A machine-learned model estimated all of the following values to approximate the stated functional; they are not calculations or measurements. Some random noise has been added.

For Br on Ge's site next to Sr on Ge's site in diamond-cubic Ge (Fd-3m), the binding energy (positive if they attract) (between neutral defects) expected from surrogate DFT-HSE06 is 3.42 eV.
The surrogate DFT-HSE06 prediction for the association energy (> 0 is attractive) for neutral defects of the complex formed by Pd at an interstitial site and Sb replacing N in c-BN is 1.59 eV.
The surrogate DFT-HSE06 binding energy (energy cost of separating the pair) for neutral pair from neutral constituents for a complex of In-site Cd and In-site Cu in CuAu-type In₀.₅Ga₀.₅As (ordered alloy structure) is 0.0 eV.
If surrogate DFT-HSE06 is used for Ca on Si's site next to interstitial Ni in zinc-blende SiGe (F-43m, an ordered alloy), the resulting binding energy for neutral pair from neutral constituents (> 0 is attractive) is 2.2 eV.
Next is one Ni atom in an interstitial position located at the Si(110)/Sb boundary (remark: an idealized interface), where surrogate DFT-r2SCAN puts the energy of segregation (dopant at the optimal interface site minus dopant in the semiconductor) at -0.33 eV.
With the surrogate DFT-r2SCAN functional, the best-site segregation energy (interface minus semiconductor interior) for a single Te atom replacing Ge at the junction of Mo3Si (A15) and Ge(110) (remark: an idealized interface) works out to about -3.0 eV.
The relaxed interfacial work of separation for Pt(001) deposited over F impurities at 7.6e14 cm⁻² on Y2Si2O7(110) (remark: this method failed a lab check: a work of adhesion's change between two substrates), according to surrogate r2SCAN+rVV10, is about 1.4 J m⁻².
Modelling interstitial vanadium at the junction of NiGa and SiGe(100) (remark: an idealized interface) with surrogate DFT-r2SCAN, one finds that the dopant segregation energy (positive if the dopant prefers the semiconductor interior to every interface site) is -2.0 eV.
The surrogate DFT-r2SCAN segregation energy (negative when the best interface site is more stable than a site inside the semiconductor) for F at an interstitial site at the interface of Si(110) with an overlayer of ScAl3 (remark: an idealized interface) is -1.9 eV.
For reference, the surrogate DFT-HSE06 binding energy (positive if they attract) (between neutral defects) for the Sb–Te complex (Sb_N–Te_O) in sinoite (Si₂N₂O) is 0.20 eV.
Within the surrogate DFT-HSE06 approximation, the pairing energy (positive means attraction) for neutral pair from neutral constituents for a complex of Br substituting for N and C substituting for N in BN (boron nitride) (F-43m) takes the value 5.0 eV.
The surrogate DFT-HSE06 data give the association energy (neutral defects, energy released on pairing) for substitutional F adjacent to substitutional Sr in germanium as 3.4 eV.
For the (Nb_{Mg}–Y_{Mg}) defect complex in MgO (magnesia), the surrogate DFT-HSE06 binding energy (positive if they attract) (between neutral defects) is about 1.94 eV.
